HfGe2 on CdS(10-10); ML-r2SCAN; interface energy E_int: -0.49 J m-2
CoGa₃/InAs (001) contact; ML-r2SCAN; interface energy E_int: 0.79 J m-2
TiSe/SiGe (110) contact; ML-r2SCAN; interface energy E_int: 1.07 J m-2
Mo₂N/InAlP₂ (001) contact; ML-r2SCAN; interface energy E_int: 0.86 J m-2
NbPtSi on GaAs(001); ML-r2SCAN; interface energy E_int: 1.32 J m-2
YH₂/ZnS (001) contact; ML-r2SCAN; interface energy E_int: -1.23 J m-2
HfH₂/AlGaSb₂ (110) contact; ML-r2SCAN; interface energy E_int: 1.04 J m-2
Ti3Ga on InAlP2(001); ML-r2SCAN; interface energy E_int: -0.38 J m-2
PdTe/InGaP₂ (001) contact; ML-r2SCAN; interface energy E_int: 0.53 J m-2
YC₂/AlN (000-1) contact; ML-r2SCAN; interface energy E_int: 1.62 J m-2
Hf₂Ga₃/AlGaSb₂ (001) contact; ML-r2SCAN; interface energy E_int: 0.95 J m-2
NbSn2 on AlGaN2(10-10); ML-r2SCAN; interface energy E_int: 1.63 J m-2
NbRh/ZnSe (110) contact; ML-r2SCAN; interface energy E_int: 0.85 J m-2
LaPt5 on c-BN(110); ML-r2SCAN; interface energy E_int: 3.48 J m-2
PdGe/SiGe (001) contact; ML-r2SCAN; interface energy E_int: 0.88 J m-2
ZrGe/SiGe (110) contact; ML-r2SCAN; interface energy E_int: 1.11 J m-2
TiH₂/ZnSe (001) contact; ML-r2SCAN; interface energy E_int: 0.54 J m-2
Ca/In₂AsP (001) contact; ML-r2SCAN; interface energy E_int: -3.49 J m-2
Nb₃Au/InAlP₂ (001) contact; ML-r2SCAN; interface energy E_int: 0.10 J m-2
NbPtSi/CdSe (0001) contact; ML-r2SCAN; interface energy E_int: 1.10 J m-2
V₃Pt/β-Ga₂O₃ (100) contact; ML-r2SCAN; interface energy E_int: 0.27 J m-2
TiNi₃/Ge (001) contact; ML-r2SCAN; interface energy E_int: 1.04 J m-2
Nb₃Ga/Si (001) contact, with Be segregation; ML-r2SCAN; interface energy E_int: 0.42 J m-2
Y₅Si₃/Ga₂AsP (001) contact; ML-r2SCAN; interface energy E_int: -1.08 J m-2
Ti₂Cu₃/SiGe (001) contact; ML-r2SCAN; interface energy E_int: -0.33 J m-2
GdB₂/BeTe (110) contact; ML-r2SCAN; interface energy E_int: 0.10 J m-2
VAu₂/CdSe (10-10) contact; ML-r2SCAN; interface energy E_int: 0.65 J m-2
Zr2Si on InAlAs2(110); ML-r2SCAN; interface energy E_int: 0.51 J m-2
CaGe/InGaP₂ (110) contact; ML-r2SCAN; interface energy E_int: -0.25 J m-2
Zr₃In/InGaAs₂ (001) contact; ML-r2SCAN; interface energy E_int: -0.53 J m-2
LaNi₃/c-BN (001) contact; ML-r2SCAN; interface energy E_int: 3.04 J m-2
YGa₂/AlGaN₂ (0001) contact; ML-r2SCAN; interface energy E_int: 1.03 J m-2